Estimates, from a fitted model

Room-temperature ML-estimated bulk modulus of RbEu(NiAs)4: 36.3 GPa
Room-temperature ML-estimated bulk modulus of AgBS₂: 91 GPa
Room-temperature ML-estimated bulk modulus of AlTe: 22.2 GPa
Room-temperature ML-estimated bulk modulus of LaSeBr: 46.1 GPa
Room-temperature ML-estimated bulk modulus of HoPt₁.₆₈Zn₀.₃₂: 145 GPa
Room-temperature ML-estimated bulk modulus of Zn₀.₇₁₀₄Sr₀.₀₂₉₆Fe₀.₁₈Mg₀.₀₈Lu₁.₉₉O₄: 136 GPa
Room-temperature ML-estimated bulk modulus of Sc₀.₅La₀.₅Sb: 63 GPa
Room-temperature ML-estimated bulk modulus of Zr₆AlSiC₄ (P6₃/mmc, #194): 152 GPa
Room-temperature ML-estimated bulk modulus of Ca₄Al₂Si₂Pb₃O₁₇: 109 GPa
Room-temperature ML-estimated bulk modulus of Li₀.₂Ag₁.₈Te: 58 GPa
Room-temperature ML-estimated bulk modulus of Zr₂InTe: 72 GPa
Room-temperature ML-estimated bulk modulus of Be₂SnO₄: 207 GPa